{"compound": "IrTe2–1L-SnO interface", "method": "ML-r2SCAN+rVV10", "work of separation without relaxation [J/m^2]": 0.32}
{"compound": "Ti(10-11)–1L-MoSSe (Se side down) interface", "method": "ML-r2SCAN+rVV10", "work of separation without relaxation [J/m^2]": 2.58}
{"compound": "Ag(100)–1L-InSe interface", "method": "ML-r2SCAN+rVV10", "work of separation without relaxation [J/m^2]": 0.60}
{"compound": "Al(100)–1L-SnS interface", "method": "ML-r2SCAN+rVV10", "work of separation without relaxation [J/m^2]": 0.50}
{"compound": "monolayer WSe2 on TiN(100)", "method": "ML-r2SCAN+rVV10", "work of separation without relaxation [J/m^2]": 0.64}
{"compound": "Sb(0001)–1L-SnSe interface", "method": "ML-r2SCAN+rVV10", "work of separation without relaxation [J/m^2]": 0.37}
{"compound": "In(001)–1L-α-In2Se3 (tetrahedral In down) interface", "method": "ML-r2SCAN+rVV10", "work of separation without relaxation [J/m^2]": 0.29}
{"compound": "Bi(0001)–1L-GaSe interface", "method": "ML-r2SCAN+rVV10", "work of separation without relaxation [J/m^2]": 0.23}
{"compound": "Ru(11-20)–1L-WSe2 interface", "method": "ML-r2SCAN+rVV10", "work of separation without relaxation [J/m^2]": 1.42}
{"compound": "Rh(110)–1L-MoS2 interface", "method": "ML-r2SCAN+rVV10", "work of separation without relaxation [J/m^2]": 1.90}
{"compound": "Ag(111)–1L-WS2 interface", "method": "ML-r2SCAN+rVV10", "work of separation without relaxation [J/m^2]": 0.63}
{"compound": "Rh(100)–1L-WSSe (Se side down) interface", "method": "ML-r2SCAN+rVV10", "work of separation without relaxation [J/m^2]": 1.38}
{"compound": "VSe2–1L-Sb2Te3 interface", "method": "ML-r2SCAN+rVV10", "work of separation without relaxation [J/m^2]": 0.29}
{"compound": "monolayer arsenene on CoSi2(111)", "method": "ML-r2SCAN+rVV10", "work of separation without relaxation [J/m^2]": 0.79}
{"compound": "WSi2(110)–1L-SnSe2 interface", "method": "ML-r2SCAN+rVV10", "work of separation without relaxation [J/m^2]": 2.58}
{"compound": "NiSi2(111)–1L-InSe interface", "method": "ML-r2SCAN+rVV10", "work of separation without relaxation [J/m^2]": 0.30}
{"compound": "NbN(100)–1L-α-In2Se3 (octahedral In down) interface", "method": "ML-r2SCAN+rVV10", "work of separation without relaxation [J/m^2]": 1.88}
{"compound": "Ca2N–1L-BiOBr interface", "method": "ML-r2SCAN+rVV10", "work of separation without relaxation [J/m^2]": 1.56}
{"compound": "AuIn2(111)–1L-h-BN interface", "method": "ML-r2SCAN+rVV10", "work of separation without relaxation [J/m^2]": 0.28}
{"compound": "Nb(110)–1L-MoSe2 interface", "method": "ML-r2SCAN+rVV10", "work of separation without relaxation [J/m^2]": 1.70}
{"compound": "Ta2Se–1L-GeS interface", "method": "ML-r2SCAN+rVV10", "work of separation without relaxation [J/m^2]": 0.33}
{"compound": "MoSi2(110)–1L-WSe2 interface", "method": "ML-r2SCAN+rVV10", "work of separation without relaxation [J/m^2]": 0.63}
{"compound": "monolayer MoS2 on IrTe2", "method": "ML-r2SCAN+rVV10", "work of separation without relaxation [J/m^2]": 0.30}
{"compound": "monolayer ZrS2 on Bi(01-12)", "method": "ML-r2SCAN+rVV10", "work of separation without relaxation [J/m^2]": 0.38}